ML-r2SCAN with spin–orbit coupling gives Ca2TaAlSb2O9 (space group Fmm2) a valence-band spin-splitting coefficient α of 0.1145 eV Å.